Wherever a method is named below, the value is a machine-learned estimate of what it would give, not a calculation or measurement. Some random noise has been added.

Evaluating the relaxed adhesion energy (work per area to split the interface, minimized over which surface keeps the impurity) for the Al3Sc(111)/B-ended VB2(0001) (aluminium diboride structure) interface after the addition of N at 1/4 monolayer coverage (remark: not checked against measurements) with ML-r2SCAN gives 2.5 J/m².
System: substitutional Sn on the Ge site at the buried interface of amorphous Lu0.8Nb0.2O1.7-covered Ge(001) (remark: an idealized interface; a learned potential made the glass); functional: ML-r2SCAN; segregation energy (energy change on moving the dopant from inside the semiconductor to its most stable interface site): -0.08 eV.
Method: ML-HSE06; property: pair binding energy (neutral charge states, negative if unbound); structure: a pair of adjacent defects in SiGe comprising O substituting for Si and Y occupying one Ge site; value: 4.0 eV.
With the ML-r2SCAN functional, the best-site segregation energy (interface minus semiconductor interior) for Ge occupying one Si site where ErS meets Si(111) (remark: an idealized interface) works out to -0.41 eV.
We consider the Bi(0001)/Mo-ended rhombohedral MoB2-type MoB2(0001) interface with 1.4e15 Al atoms per square centimetre (remark: not checked against measurements), for which the ML-r2SCAN interfacial work of separation is about 0.8 J/m2.
System: interstitial Au sitting between the amorphous Ta0.7La0.3O2.2 film and the Si(001) surface (remark: an idealized interface; a learned potential made the glass); functional: ML-r2SCAN; dopant segregation energy (positive if the dopant prefers the semiconductor interior to every interface site): -0.99 eV.
Within the ML-HSE06 approximation, the neutral binding energy (referenced to the two isolated neutral defects, positive if pairing is favoured) for a pair of adjacent defects in SiGe, ordered as zinc blende (the real alloy is random) comprising a single vanadium atom replacing Ge and the Sc_i defect takes the value about 1.7 eV.
Turning to substitutional P on the Si site at an interface site in the ScZn12 (relaxed from COD 1527690)/Si(111) stack (remark: an idealized interface), the ML-r2SCAN interface segregation energy amounts to -1.0 eV.
Modelling Ni at an interstitial site sitting between the amorphous Dy2O3 film and the SiGe(001) surface (remark: an idealized interface; a learned potential made the glass) with ML-r2SCAN, one finds that the bulk-to-interface segregation energy is -0.1 eV.
In this work, the pair binding energy (neutral charge states, negative if unbound) for the nearest-neighbour configuration of one P atom in place of a host O atom and the Cr_i defect in monoclinic ZrO2 at the ML-HSE06 level is 3.45 eV.
For the defect binding energy (pair and separate parts all uncharged, positive means bound) for C on the O sublattice and F substituting for O in adjacent positions in the θ-Al2O3 lattice, the ML-HSE06 value is 2.8 eV.
At the ML-r2SCAN level, the interfacial segregation energy for a substitutional P atom in the interfacial region of ZrGe2 (C49)/Ge(001) (remark: an idealized interface) is -1.0 eV.
The ML-r2SCAN value of the relaxed interfacial work of separation for the V(110)/V-ended SrVO3(001) (cubic perovskite structure) stack with Al at a dose of 5.1e14 cm^-2 between the layers (remark: not checked against measurements) is about 2.17 J/m².
The ML-HSE06 prediction for the binding energy (cost of moving the two defects far apart, all species neutral) of Bi substituting for N with interstitial Hf as its nearest neighbour in Si3N4 is -0.8 eV.
If ML-HSE06 is used for the Au_Ge substitutional defect and one H atom in place of a host Ge atom on neighbouring sites in SiGe (F-43m), the resulting binding energy (drop in energy from two distant neutral defects to one neutral pair) is about 0.76 eV.
Estimated defect-pair binding energy for the Cl_i defect next to one Mg atom in place of a host Ti atom in TiO2 (I41/amd) (remark: all defects neutral) (ML-HSE06): about 1.1 eV.
At the ML-r2SCAN level, the relaxed separation work (lower of the values for leaving the impurity on the film or on the substrate) for Ir(111) on B-ended aluminium diboride-type VB2(0001) with 2/3 ML of O trapped beneath the film (remark: not checked against measurements) is 0.4 J/m2.
